Estimates from a network trained on simulations:

We ran ML-r²SCAN+rVV10 on BiBr6CaIn in P-31c, trigonal and found that its predicted electronic band gap is 2.42 eV. When Ag3S6SbY2 in C2/m, monoclinic is calculated with ML-r2SCAN meta-GGA, the effective mass of electrons is 0.49 m₀. When ZrNbTe4 (2L) is calculated with ML-r²SCAN+rVV10 (remark: this method failed a lab check), the energy per unit area required to separate the layers is 0.364 J m-2. When the (10-14) facet of ordered Si0.75Ge0.25O2 in R-3m, rhombohedral (from the bulk band edges) is calculated with ML-r2SCAN meta-GGA, the E_vac − E_VBM is 8.31 eV. When BaKNb4O9W in P4mm, tetragonal is calculated with ML-r2SCAN meta-GGA, the shear modulus of elasticity is 116 GPa. We ran an ML model of a dielectric-dependent hybrid+SOC on β-Ga2O3/β-AlGaO3 on β-Al0.25Ga1.75O3(001) (remark: this method failed a lab check) and found that its VBO (β-Ga2O3 − β-AlGaO3) is 0.11 eV. We ran ML-r²SCAN+rVV10 on C20H26CuF8N4O10 in P-1 and found that its predicted electronic band gap is 1.86 eV. We ran ML-r2SCAN meta-GGA on the (010) facet of Ge3Rh in Pnma, orthorhombic and found that its surface energy per unit area is 1.00 J m-2. When the Bi2Se3O10(110) (C2/c)/CdTe(110) (F-43m) heterojunction is calculated with ML-r²SCAN+rVV10 with HSE06 band edges, the VBO (Bi2Se3O10 − CdTe) is -2.65 eV. We ran ML-r2SCAN meta-GGA on the (10-11) facet of nickel arsenide in P-6m2, hexagonal and found that its work function is 4.89 eV. When Be vacancy in Be5Te3S2 in P1 (in the growth that favours it most) is calculated with ML-r²SCAN with HSE06 band edges (remark: further charges may be stable), the formation energy ΔEf with the Fermi level at the center of the bandgap is 0.69 eV. When the Hf0.8Sr0.2O1.1N0.47/4H-SiC interface is calculated with ML-r²SCAN with hybrid band edges (remark: a learned potential made the glass; this method failed a lab check), the CBO (Hf0.8Sr0.2O1.1N0.47 − 4H-SiC) is 0.27 eV. We ran ML-HSE06 hybrid DFT on Cl6HgLiPa in P-31c, trigonal and found that its predicted electronic band gap is 1.99 eV. When the (001) facet of BeGa2O7Sm2 in P-421m, tetragonal is calculated with ML-r2SCAN meta-GGA, the surface energy per unit area is 1.46 J m-2. When Ni(001)/Hf-terminated HfB2(0001) is calculated with ML-r²SCAN+rVV10 (remark: this method failed a lab check), the reversible work per unit area to separate the interface into two free surfaces is 5.51 J m-2. We ran ML-r²SCAN+U on FeV(PO4)2 in P21/m and found that its effective mass of electrons is 11.9 m₀. We ran ML-r2SCAN meta-GGA on CaYMgAg in P4mm and found that its formation energy is -0.18 eV/atom. We ran ML-r²SCAN+rVV10 on ordered Cs2AuI0.5Br0.5Cl6 in P-1, triclinic and found that its formation energy is -1.24 eV/atom. When the Ba2SnO4(001) (I4/mmm)/MgSiAs2(101) (I-42d) heterojunction is calculated with ML-r²SCAN+rVV10 with HSE06 band edges, the VBO (Ba2SnO4 − MgSiAs2) is -2.04 eV. We ran ML-r2SCAN meta-GGA on N in Pd at 550 K and found that its GB segregation free energy is -0.38 eV. We ran ML-r²SCAN, quasi-harmonic to first order on SrIn2Sn3 in C2/c and found that its mean linear thermal expansion coefficient at room temperature from r2SCAN is 21.1 10⁻⁶/K. We ran ML-r2SCAN meta-GGA on lithium in iridium at 550 K and found that its GB segregation free energy is -0.38 eV. We ran ML-r²SCAN+rVV10 with HSE06 band edges on the ThN(100) (Fm-3m)/HfO2(10-1) (P21/c) interface, fit 2 (remark: this method failed a lab check) and found that its n-type SBH is 1.02 eV. We ran ML-r2SCAN meta-GGA on ordered Al4.5In1.5Ga3W in Cm, monoclinic and found that its formation energy is 0.02 eV/atom. We ran ML-r2SCAN meta-GGA on Ga3Fe18Co2Pd in P-31m and found that its predicted electronic band gap is 0.00 eV. When F5MoNi in C2/c, monoclinic is calculated with ML-r²SCAN+U, the formation energy is -2.48 eV/atom. We ran ML-r²SCAN+rVV10 with HSE06 band edges on Li on Hg's site in Mg3HgSe4 in P-43m (remark: further charges may be stable) and found that its charge-state transition level (0/−1) referenced to the VBM is 0.63 eV. When Cd4Mg7PbS16Zn4 in I-4, tetragonal is calculated with ML-B3LYP, the predicted electronic band gap is 2.34 eV. We ran ML-r2SCAN meta-GGA on amorphous SiO2/HfO2 with an oxide layer of 50% Ho and 50% Os (remark: a learned potential made the glass; this method failed a lab check; the HfO2 is largely crystalline) and found that its gate threshold voltage shift is -0.373 V. We ran ML-r²SCAN+U on the (011) facet of BiGaO3 in Pnma, orthorhombic (from the bulk band edges) and found that its E_vac − E_VBM is 5.66 eV. When NiSbTb in F-43m, cubic is calculated with ML-r2SCAN meta-GGA, the ion-clamped dielectric constant is 16.9. We ran ML-r2SCAN meta-GGA on the crystalline Zr3Ti/ZrO2 interface, interfacial oxygen 4.5 nm⁻² (remark: a learned potential made the glass; this method failed a lab check) and found that its effective metal work function is 3.52 eV.